Compound, Theory, Interfacial energy σ [J/m2]
LaS/4H-SiC(000-1) interface, ML-DFT-r2SCAN, 2.03